Estimated by a model fitted to DFT

formula	space group	case	functional	remark	transition level above valence band (0/-1) [eV]
monoclinic HfO2	P21/c	Li in place of one Hf atom beside Fe replacing a Hf atom	ML-HSE06	shallow levels aren't counted	1.04